Machine-learning estimates, not calculations

{"formula": "diamond cubic silicon", "sg": "Fd-3m", "case": "interstitial F paired with interstitial vanadium", "xc": "surrogate DFT-HSE06", "binding energy (positive if they attract) (F_i(+1) + vanadium_i(+1) → F_i–vanadium_i(+2)) [eV]": 0.42}
{"formula": "zinc-blende InP", "sg": "F-43m", "case": "Nb on In's site next to Se on P's site", "xc": "estimated DFT-HSE06", "binding energy (positive if they attract) (Nb_In(+2) + Se_P(+1) → Nb_In–Se_P(+3)) [eV]": -0.86}
{"formula": "h-BN", "sg": "P63/mmc", "case": "Sc on B's site next to Ta on B's site", "xc": "ML-predicted DFT-HSE06", "binding energy (positive if they attract) (Fermi level at mid-gap) [eV]": 0.8}
{"formula": "monoclinic hafnium oxide", "case": "C dopant on a Hf site paired with a F dopant on an O site", "xc": "ML-DFT-HSE06", "remark": "shallow levels aren't counted", "transition level above valence band (+2/+1) [eV]": 0.58}
{"formula": "zinc-blende gallium arsenide", "case": "vacancy-assisted diffusion of substitutional Br on As sites, q=-1", "xc": "surrogate DFT-HSE06", "migration barrier [eV]": 2.71}
{"formula": "zinc-blende gallium phosphide", "case": "Se diffusing interstitially, q=-2", "xc": "surrogate DFT-r2SCAN", "migration barrier [eV]": 1.1}
{"formula": "4H-silicon carbide", "case": "vanadium dopant on a Si site paired with a vanadium dopant on a Si site", "xc": "estimated DFT-HSE06", "remark": "shallow levels aren't counted", "transition level above valence band (+2/+1) [eV]": 0.45}
{"formula": "monoclinic zirconia", "case": "Ta dopant on a Zr site paired with interstitial vanadium", "xc": "surrogate DFT-HSE06", "remark": "shallow levels aren't counted", "transition level above valence band (-1/-2) [eV]": 5.16}